Predictions of a model fitted to DFT for known or invented materials (not first-principles results).

Within ML-r2SCAN+rVV10, a (1 0 -1)-oriented surface of FeGa2S3Se (P1) is found to have a surface energy of 0.67 J/m².
Within ML-r2SCAN, a (1 1 0)-oriented surface of Fe2GaRu4Zn (P4/mmm) is found to have a surface energy of 2.34 J/m².
A (1 0 0)-oriented surface of PSiTa (Pnma) was studied in ML-r2SCAN, where its surface energy equals 1.96 J/m².
The (20-1) surface of Na3Li3Cd4Ir2O12 (C2/m) was studied in ML-r2SCAN, where its surface energy equals 0.75 J/m².
A (0001)-oriented surface of Al4Ba9Ga2Si9 (R3m) was studied in ML-r2SCAN, where its surface energy equals 0.52 J/m².
Within ML-r2SCAN+rVV10, the (130) surface of Y4SnSe2 (Cmcm) is found to have a surface energy of 0.89 J/m².
Within ML-r2SCAN, a (1 0 0)-oriented surface of P3Pt5Sr (Cmcm) is found to have a surface energy of 1.01 J/m².
A (1 0 -2)-oriented surface of Bi3MnO36V12 (P1) was studied in ML-r2SCAN, where its surface energy equals 0.41 J/m².